{"compound": "CsLaMo2O8", "space_group": "P-3m1, #164", "system": "(10-10) facet, from the bulk band edges", "method": "ML-HSE06 hybrid DFT", "ionization energy [eV]": 9.34}
{"compound": "amorphous SiO2/HfO2 stack with an oxide layer whose cations are 75% tantalum and 25% silver", "method": "ML-r2SCAN meta-GGA", "remark": "a learned potential made the glass; this method failed a lab check; the HfO2 is largely crystalline", "threshold voltage shift [V]": -0.496}